Ir$_2$Nb$_3$Ru [Cmmm]
functional: ML-r2SCAN meta-GGA
predicted energy band gap: 0.00 eV

PTl(11-20) slab [P6$_3$mc], from the bulk band edges
functional: ML-r2SCAN meta-GGA
ionization energy: 4.78 eV

SrCdBe(SO4)F4 [Pmma], (001) surface
functional: ML-r2SCAN meta-GGA
ionization energy: 7.75 eV

P-6m2 LiPd(10-11) on I4/mmm Ca4Bi2O(001)
functional: ML-r²SCAN+rVV10 with HSE06 band edges
remark: this method failed a lab check
E$_c$ − E$_F$ at the interface: 0.51 eV

interface of GaP with Hg$_{0.25}$Zn$_{0.75}$S$_{0.5}$Te$_{0.5}$ grown on In$_{0.6875}$Al$_{0.3125}$As(001)
functional: ML-HSE06 + spin-orbit coupling
remark: this method failed a lab check
conduction band discontinuity ΔE$_c$ (positive if higher in Hg$_{0.25}$Zn$_{0.75}$S$_{0.5}$Te$_{0.5}$): 0.13 eV

MgTe$_2$(010) slab [C2/m], from the bulk band edges
functional: ML-HSE06 hybrid DFT
ionization energy: 5.12 eV

VNi3 on c-BN(001)
functional: ML-r²SCAN with HSE06 band edges
remark: this method failed a lab check
E$_c$ − E$_F$ at the interface: 3.43 eV

CsHfNaSe$_3$ [C2/m]
functional: ML-r²SCAN+rVV10
electron effective mass m*: 0.98 m_0